formula  space group  case  functional  remark  result
Ac2BaGe6Te5  Pmmn  (103) face  ML-r2SCAN+rVV10  -  surface energy 0.6 J/m2
PbSn0.5Ti0.5O3–SrTiO3 heterointerface, coherently strained to (001)-oriented YScO3  -  -  an ML model of a dielectric-dependent hybrid+SOC  this method failed a lab check  hole barrier from the first layer into the second 0.5 eV
Au4Ba5  P21/c  (110) face  ML-r²SCAN  -  surface energy 0.5 J/m2
NiHf3  Pm-3n  (100) face  ML-r²SCAN  -  work function 3.6 eV
magnesium orthovanadate  P21/c  -  ML-PBEsol  -  shear modulus 53 GPa
ThZrBi  C2/m  -  ML-r2SCAN+rVV10  -  predicted band gap 0.0 eV
HgSO4·3H2O  Cc  (001) face  ML-r2SCAN+rVV10  -  ionization potential 7.4 eV
CuAg3Bi4O6  P-4  -  ML-r2SCAN+rVV10  -  shear modulus 13 GPa